Neural-network predictions for real and hypothetical materials (not first-principles results):

Ca2Rh2Si (C2/c, monoclinic) / ML-r2SCAN / universal anisotropy index: 0.65
W4CoNi2 (R-3m, rhombohedral) / ML-r2SCAN / universal anisotropy index: 0.37
La2W3O12 (Pbcn, orthorhombic) / ML-r2SCAN / universal anisotropy index: 2.47
Mg3Zn8Co6Si3Pd6 (I4/mmm) / ML-r2SCAN / universal anisotropy index: 0.84